Task: estimate the ML-HSE06 with spin–orbit coupling result for the In₀.₆₈₇₅Al₀.₃₁₂₅As₀.₅₆₂₅Sb₀.₄₃₇₅/AlGaSb (Al content 6.25%) heterojunction, (110) orientation, at the in-plane lattice constant of In₀.₃Ga₀.₇As (remark: this method failed a lab check).
Answer: valence band discontinuity ΔEv (positive if higher in the first layer) -0.38 eV

Task: estimate the ML-DFT-r2SCAN result for La₄Ru₂Zn [#166].
Answer: predicted Eg 0.00 eV

Task: estimate the ML-DFT-r2SCAN result for the Se_In + In_Se antisite pair in In₃Se [#44] (charge: 0).
Answer: energy cost of swapping two nearby atoms 1.21 eV

Q: What does ML-DFT-r2SCAN give for the (11-1) surface of AgBiMgTeO6 [P21]?
A: The ionization potential is 5.56 eV.

Task: estimate the ML-r2SCAN+rVV10 result for Ge₉H₈N₂O₇S [#2].
Answer: me* 1.83 m0

Task: estimate the ML-r2SCAN+rVV10 result for amorphous Al60Sr22P18 oxide (remark: a learned potential made the glass).
Answer: volumetric mass density 3.24 g/cc

Q: What does ML-DFT-r2SCAN give for YZn₃ on top of InAlP₂(001)?
A: The interfacial energy is -0.31 J/m².

Task: estimate the ML-r2SCAN+rVV10 result for indium-silicon-selenium glass (22 at.% In, 25 at.% Si and 53 at.% Se) (remark: a learned potential made the glass).
Answer: volumetric mass density 4.34 g/cc